Estimated by a model fitted to DFT

{"formula": "TiSi2 (111) (Fddd)/Fe (110) (Im-3m) interface", "xc": "estimated r2SCAN+rVV10", "ideal work of separation (W_sep) [J/m2]": 3.86}
{"formula": "ScB2 (10-11) (P6/mmm)/NbIr (101) (P4/mmm) interface", "xc": "estimated r2SCAN+rVV10", "ideal work of separation (W_sep) [J/m2]": 4}
{"formula": "I4/mmm HfH2(101) on I4/mmm Sr2TiO4(001)", "xc": "estimated r2SCAN+rVV10", "remark": "this method failed a lab check: work of separation", "ideal work of separation (W_sep) [J/m2]": 0.97}
{"formula": "Pm-3m Ni3Si(100) on I4/mcm Cr5B3(001)", "xc": "estimated r2SCAN+rVV10", "ideal work of separation (W_sep) [J/m2]": 6.06}
{"formula": "Pt (111) (Fm-3m)/Nb (111) (Im-3m) interface", "xc": "estimated r2SCAN+rVV10", "ideal work of separation (W_sep) [J/m2]": 5.41}
{"formula": "Ta2GaC (0001) (P6_3/mmc)/NaI (100) (Fm-3m) interface", "xc": "estimated r2SCAN+rVV10", "remark": "this method failed a lab check: work of separation", "ideal work of separation (W_sep) [J/m2]": 0.58}
{"formula": "AlTi4N3 (0001) (P6_3/mmc)/Ti2InN (0001) (P6_3/mmc) interface", "xc": "estimated r2SCAN+rVV10", "ideal work of separation (W_sep) [J/m2]": 5.16}
{"formula": "Co2FeAl (100) (Fm-3m)/MgB4 (101) (Pnma) interface", "xc": "estimated r2SCAN+rVV10", "remark": "this method failed a lab check: work of separation", "ideal work of separation (W_sep) [J/m2]": 3}
{"formula": "NbP (103) (I4_1md)/TaRu (111) (P4/mmm) interface", "xc": "estimated r2SCAN+rVV10", "ideal work of separation (W_sep) [J/m2]": 3.86}
{"formula": "Co2Al9 (001) (P2_1/c)/MoP (10-10) (P-6m2) interface", "xc": "estimated r2SCAN+rVV10", "ideal work of separation (W_sep) [J/m2]": 2.82}
{"formula": "MgAu (100) (Pm-3m)/MgWO4 (11-1) (P2/c) interface", "xc": "estimated r2SCAN+rVV10", "remark": "this method failed a lab check: work of separation", "ideal work of separation (W_sep) [J/m2]": 1.38}
{"formula": "I41/amd Mo2N(100) on Fd-3m LiGa(111)", "xc": "estimated r2SCAN+rVV10", "ideal work of separation (W_sep) [J/m2]": 1.86}
{"formula": "YPt2 (110) (Fd-3m)/NiGe (001) (Pnma) interface", "xc": "estimated r2SCAN+rVV10", "ideal work of separation (W_sep) [J/m2]": 2.91}
{"formula": "SmRh (110) (Pm-3m)/Ho (10-10) (P6_3/mmc) interface", "xc": "estimated r2SCAN+rVV10", "ideal work of separation (W_sep) [J/m2]": 2.84}
{"formula": "TbMg (111) (Pm-3m)/ZrW2 (111) (Fd-3m) interface", "xc": "estimated r2SCAN+rVV10", "ideal work of separation (W_sep) [J/m2]": 3.93}
{"formula": "TmTl (111) (Pm-3m)/Ni2In3 (0001) (P-3m1) interface", "xc": "estimated r2SCAN+rVV10", "ideal work of separation (W_sep) [J/m2]": 2.21}
{"formula": "PtAs2 (100) (Pa-3)/AgIn5Se8 (001) (P-42m) interface", "xc": "estimated r2SCAN+rVV10", "ideal work of separation (W_sep) [J/m2]": 0.61}
{"formula": "Im-3m Cs(110) on Pbcn CaNb2O6(010)", "xc": "estimated r2SCAN+rVV10", "remark": "this method failed a lab check: work of separation", "ideal work of separation (W_sep) [J/m2]": 0.92}
{"formula": "Pca21 CoAsS(010) on I41/a SrMoO4(001)", "xc": "estimated r2SCAN+rVV10", "ideal work of separation (W_sep) [J/m2]": 0.97}
{"formula": "Bi2O2S (110) (Pnnm)/SrNb2O6 (011) (P2_1/c) interface", "xc": "estimated r2SCAN+rVV10", "ideal work of separation (W_sep) [J/m2]": 0.76}
{"formula": "Fm-3m LaTe(100) on Pmc21 AlGaN2(010) [wurtzite (10-10)]", "xc": "estimated r2SCAN+rVV10", "remark": "this method failed a lab check: work of separation", "ideal work of separation (W_sep) [J/m2]": 1.44}
{"formula": "Dy2O2Te (102) (I4/mmm)/SnO (001) (P4/nmm) interface", "xc": "estimated r2SCAN+rVV10", "ideal work of separation (W_sep) [J/m2]": 0.39}
{"formula": "CuTe (001) (Pmmn)/TaB (010) (Cmcm) interface", "xc": "estimated r2SCAN+rVV10", "ideal work of separation (W_sep) [J/m2]": 2.35}
{"formula": "Pd13Te3 (111) (Fd-3m)/Bi2Te2Se (0001) (R-3m) interface", "xc": "estimated r2SCAN+rVV10", "remark": "this method failed a lab check: work of separation", "ideal work of separation (W_sep) [J/m2]": 1.47}
{"formula": "Hf2Ge (112) (I4/mcm)/CaMg2Sb2 (0001) (P-3m1) interface", "xc": "estimated r2SCAN+rVV10", "remark": "this method failed a lab check: work of separation", "ideal work of separation (W_sep) [J/m2]": 1.6}
{"formula": "Fe3Si (110) (Fm-3m)/Au (110) (Fm-3m) interface", "xc": "estimated r2SCAN+rVV10", "ideal work of separation (W_sep) [J/m2]": 3.1}
{"formula": "Ta4AlC3 (0001) (P6_3/mmc)/MgGeP2 (110) (I-42d) interface", "xc": "estimated r2SCAN+rVV10", "remark": "this method failed a lab check: work of separation", "ideal work of separation (W_sep) [J/m2]": 3.18}
{"formula": "P-6m2 NbN(10-11) on I4/mmm TiAl3(101)", "xc": "estimated r2SCAN+rVV10", "ideal work of separation (W_sep) [J/m2]": 3.14}
{"formula": "Cu3Au (111)/CoSi (110) (FeSi structure)", "xc": "estimated r2SCAN+rVV10", "remark": "this method has passed no lab check, and failed one on pairs that react", "separation work [J/m2]": 2.72}
{"formula": "Ag (111)/SrO (110) (rock salt structure)", "xc": "estimated r2SCAN+rVV10", "remark": "this method failed a lab check: a work of adhesion's change between two substrates", "separation work [J/m2]": 1.02}
{"formula": "Al (111) (Fm-3m)/Ca2Sn (100) (Pnma) interface", "xc": "estimated r2SCAN+rVV10", "remark": "this method failed a lab check: work of separation", "ideal work of separation (W_sep) [J/m2]": 1.06}
{"formula": "YH2 (110) (Fm-3m)/InF3 (01-12) (R-3c) interface", "xc": "estimated r2SCAN+rVV10", "remark": "this method failed a lab check: work of separation", "ideal work of separation (W_sep) [J/m2]": 3.26}